Estimated by a model fitted to DFT

estimated DFT (r2SCAN) predicts that Br migration by the interstitial mechanism in LiTaO3 (R3c) (rhombohedral, charge -1) has a migration barrier of 1.14 eV. ML-estimated DFT (r2SCAN) predicts that Ga migration by the interstitial mechanism in WS2 (P63/mmc) (bulk 2H, charge +1) has a migration barrier of 1.34 eV. ML-estimated DFT (r2SCAN) gives Mo_i migration in fluorite-type CaF2 (Fm-3m) (q=+1) a migration barrier of 2.09 eV. ML-predicted hybrid DFT (HSE06) gives Ti_i migration in rutile SnO2 (P42/mnm) (q=+2) a migration barrier of 1.15 eV. ML-estimated hybrid DFT (HSE06) gives S_i migration in zircon-type ZrSiO4 (I41/amd) (q=+2) a migration barrier of 1.37 eV. surrogate DFT (r2SCAN) predicts that Zr_i migration in zinc-blende BAs (F-43m) (q=+2) has a migration barrier of 2.55 eV. surrogate DFT (r2SCAN) predicts that migration of the Br_Se–V_Se pair in Se1 Zn1 (q=+1) has a migration barrier of 2.21 eV. surrogate DFT (r2SCAN) predicts that W_i migration in monoclinic ZrO2 (P21/c) (q=+1) has a migration barrier of 3 eV. estimated hybrid DFT (HSE06) gives migration of the Bi_Si–V_Si pair in Si (q=-2) a migration barrier of 1.9 eV. surrogate DFT (r2SCAN) predicts that interstitial vanadium diffusion in monoclinic HfO2 (P21/c) (q=+2) has a migration barrier of 2.93 eV. ML-estimated DFT (r2SCAN) predicts that migration of the Si_Ga–V_Ga pair in Ga1 P1 (q=-2) has a migration barrier of 2.62 eV. surrogate hybrid DFT (HSE06) predicts that migration of the Te_P–V_P pair in In1 P1 (q=+2) has a migration barrier of 2.62 eV. ML-estimated DFT (r2SCAN) predicts that K migration by the vacancy mechanism in Ga2O3 (C2/m) (β-phase, on Ga's site, paired with a vacancy of Ga, charge -5) has a migration barrier of 2.24 eV. ML-hybrid DFT (HSE06) gives Nb_i migration in corundum Al2O3 (R-3c) (q=+3) a migration barrier of 3.42 eV. ML-predicted DFT (r2SCAN) gives migration of the As_C–V_C pair in 4H-SiC (P63mc) (q=+2) a migration barrier of 5.44 eV. ML-DFT (r2SCAN) gives migration of the Na_Ge–V_Ge pair in Ge (q=+1) a migration barrier of 1.49 eV. ML-hybrid DFT (HSE06) predicts that Fe_i migration in As1 Ga1 (q=+2) has a migration barrier of 0.65 eV. surrogate DFT (r2SCAN) gives Ga migration by the vacancy mechanism in Rh (Fm-3m) (fcc, on Rh's site, paired with a vacancy of Rh) a migration barrier of 1.74 eV. estimated hybrid DFT (HSE06) gives Fe_i migration in ordered crystalline InGaZnO4 (P2/m) (q=+1) a migration barrier of 0.34 eV. ML-predicted DFT (r2SCAN) predicts that Lu_i migration in α-quartz GeO2 (P3121) (q=+3) has a migration barrier of 0.61 eV. ML-estimated hybrid DFT (HSE06) gives Co_i migration in hexagonal BN (P63/mmc) (q=+1) a migration barrier of 0.18 eV. estimated DFT (r2SCAN) gives As_i migration in orthorhombic YF3 (Pnma) (q=+3) a migration barrier of 1.58 eV. ML-predicted hybrid DFT (HSE06) predicts that migration of the C_In–V_In pair in bixbyite In2O3 (Ia-3) (q=-2) has a migration barrier of 2.53 eV.